# Learned estimates of DFT results for real and hypothetical materials

(-111)-oriented Co3In3As2F28 surface (P-1, No. 2), from the bulk band edges
functional: ML-DFT-HSE06
ionisation energy: 11.30 eV

(103)-oriented Co2In2AlTa2SbP2 surface (I-42d, No. 122), from the bulk band edges
functional: ML-r²SCAN+rVV10
ionisation energy: 4.68 eV